# Machine-learning estimates for possibly hypothetical materials (not calculations)

Crystal; Space group; Theory; Estimated bandgap [eV]
hexagonal ordered Cd2Si1.5Ge1.5Se8; P63/mmc; ML-HSE06; 1.95
CdSiTe3; R-3; ML-HSE06; 1.16
monoclinic ordered AgAlTe1.5Se0.5; C2; ML-HSE06 with spin-orbit coupling; 1.90
orthorhombic magnesium aluminum germanide (Mg11AlGe9); Iba2; ML-HSE06; 0.00
monoclinic Al2Se2Te; Cc; ML-G0W0 with spin-orbit coupling; 3.04
cubic potassium bismuth telluride (KBiTe2); Fd-3m; an ML model of an optimally tuned hybrid with spin-orbit coupling; 1.38
cubic Ni-Cu compound NiCu3; Fm-3m; ML-HSE06; 0.00
Ba3SrPd8; R3m; ML-HSE06; 0.00
orthorhombic sodium zinc antimonide (NaZnSb); Pnma; ML-G0W0 with spin-orbit coupling; 0.75
trigonal Ge3O4; P3121; ML-DD-r²SCANH with spin-orbit coupling; 4.33
monoclinic Ba8Cu7NiSb16Th4; C2; ML-HSE06; 0.00
triclinic InPS2Se2; P1; ML-HSE06+D3; 2.80